Surrogate-model predictions

estimated HSE run on 4H-SiC (P6₃mc, hexagonal), interstitial Mg (Mgᵢ) diffusion, neutral charge state finished: migration barrier = 2.18 eV